Estimates from a network trained on simulations for known or invented materials (not calculations):

WS₂ (P6₃/mmc), Wᵢ, in the growth limit that most favours this defect by ML-r2SCAN+rVV10 with HSE06 band edges (remark: further charges may be stable) -> formation energy with the Fermi level at midgap 4.86 eV
KSc₃Ta₂W₂O₁₆ (P2/c), Sc_K, in the growth limit that most favours this defect by ML-r2SCAN with HSE06 band edges (remark: further charges may be stable) -> formation energy with the Fermi level at midgap -0.18 eV
LaAs2 (Cc), S on As's site, in the growth that favours it most by ML-r2SCAN with HSE06 band edges (remark: further charges may be stable) -> formation energy with the Fermi level at midgap 0.51 eV
Ge₄Hf₃TiO₁₂ (P1), Ti_Hf, in the growth limit that most favours this defect by ML-r2SCAN with HSE06 band edges (remark: further charges may be stable) -> formation energy with the Fermi level at midgap 0.26 eV
Ca₃WO₆ (R-3), N_O, in the growth limit that most favours this defect by ML-r2SCAN with HSE06 band edges (remark: further charges may be stable) -> formation energy with the Fermi level at midgap 2.11 eV
CsCu2VSe4 (Ama2, orthorhombic), Sm atom occupying a Cu lattice site, under the most favorable growth conditions for the defect by ML-r2SCAN+rVV10 with HSE06 band edges (remark: further charges may be stable) -> formation energy with the Fermi level at midgap 2.55 eV
AgAlSeS (P1), Be_Al by an ML model of the study of a defect (r2SCAN+rVV10, against HSE06's band edges, with one trapped carrier's self-interaction removed) (remark: further charges may be stable) -> defect formation energy E_f (EF at midgap, most favorable chemical potentials) 0.31 eV
Lu₃CuSiSe₇ (P6₃), Vac_Se, in the growth limit that most favours this defect by ML-r2SCAN with HSE06 band edges (remark: further charges may be stable) -> formation energy with the Fermi level at midgap 1.87 eV
Hf₃Ga₂Si₃O₁₅ (C222), Ge_Si by an ML model of the study of a defect (r2SCAN, against HSE06's band edges) (remark: further charges may be stable) -> defect formation energy E_f (EF at midgap, most favorable chemical potentials) 0.32 eV
HfNBr (R-3m), S_N by an ML model of the study of a defect (r2SCAN+rVV10, against HSE06's band edges) (remark: further charges may be stable) -> defect formation energy E_f (EF at midgap, most favorable chemical potentials) 1.26 eV
Al₂TeHg (I-42d), Hg_Te, in the growth limit that most favours this defect by ML-r2SCAN with HSE06 band edges (remark: further charges may be stable) -> formation energy with the Fermi level at midgap 1.67 eV
Y3Hf2Be4S3F19 (Cm), interstitial F, in the growth that favours it most by ML-r2SCAN with HSE06 band edges (remark: further charges may be stable) -> formation energy with the Fermi level at midgap 0.51 eV
MgTe (F-43m), Cuᵢ by an ML model of the study of a defect (r2SCAN+rVV10, against HSE06's band edges, with one trapped carrier's self-interaction removed) (remark: further charges may be stable) -> defect formation energy E_f (EF at midgap, most favorable chemical potentials) 1.25 eV
sillenite Bi₁₂SiO₂₀, Vac_Si, in the growth limit that most favours this defect by ML-r2SCAN with HSE06 band edges (remark: further charges may be stable) -> formation energy with the Fermi level at midgap 1.72 eV
Na₃Pb₂NpS₆ (C2/m), Vac_Np, in the growth limit that most favours this defect by ML-r2SCAN+rVV10 with HSE06 band edges (remark: further charges may be stable) -> formation energy with the Fermi level at midgap 2.34 eV
LaNiSb (F-43m), Laᵢ, in the growth limit that most favours this defect by ML-r2SCAN with HSE06 band edges (remark: further charges may be stable) -> formation energy with the Fermi level at midgap 4.58 eV